# Output of a DFT surrogate for real and hypothetical materials

When TaNi2TeSe (Pnma) is calculated with ML-r2SCAN+rVV10, the Poisson's ratio σ is 0.276. When V3Sb5 (Cmc21) is calculated with ML-DFT (r2SCAN), the cohesive energy (E_coh) is 3.48 eV/atom. We ran ML-r2SCAN+rVV10 on Tl2PbCeSe4 (P2/m) and found that its max. phonon frequency is 187 1/cm. When ZrAl4Ni18Pd (R3m) is calculated with ML-DFT (r2SCAN), the visible transmittance T_vis at a film thickness of 10 nm is 21.0 %.